Estimates, from a fitted model

# ML-estimated Poisson's ratio; ML-estimated bulk modulus [GPa]; ML-estimated Debye temperature θ_D [kelvins]
Mo0.5Cr0.5O3 is 0.29 29 280
CuCoS is 0.30 100 330
Zr3Ge2Ce3N2 is 0.26 110 310
Ti2CSe is 0.20 170 620
Fe2SrGd2O7 is 0.30 160 440
AlH2N is 0.21 35 600
ZrCrCAs is 0.26 170 470
CdP12 is 0.23 32 330
LuBr3 is 0.28 18 140
VNbLa is 0.35 70 180
Ir5Cu is 0.28 300 380
La2Sc2Si2N is 0.25 80 340
Rh4Cr0.5Mo0.5C5 is 0.31 260 490
Al2BaSm2O7 is 0.24 160 530
TmBr3 is 0.28 17 140
Ni4SrSb4 is 0.31 90 270